These calculated values have been blurred a little, so none is exact

| Crystal | Space group | System | Theory | Remark | Binding energy Eb (isolated defects minus complex) for (Lu_Hf-Liᵢ)²⁻ from Lu_Hf⁻ + Liᵢ⁻ [eV] |
|---|---|---|---|---|---|
| monoclinic HfO2 | P21/c | Lu on Hf's site next to interstitial Li | approximate HSE06 hybrid DFT | some electrons of Lu_Hf–Li_i(-2) may be the host's own; some electrons of Li_i(-1) may be the host's own | -0.05 |